Estimated by a model fitted to DFT

| Compound | Theory | Work of separation W_sep [J/m2] |
|---|---|---|
| Fd-3m CoCr2O4(111) on Pnna BiTaO4(010) | estimated r2SCAN+rVV10 | 1.32 |
| R-3m LiPb(01-12) on Fm-3m Co2MnSi(110) | estimated r2SCAN+rVV10 | 1.85 |
| P63/mmc MgMoN2(0001) on Fddd Ag2SeO4(001) | estimated r2SCAN+rVV10 | 1.8 |
| cubic RbCaF3(100) covered by cubic BaSnO3(100) | estimated r2SCAN+rVV10 | 1.05 |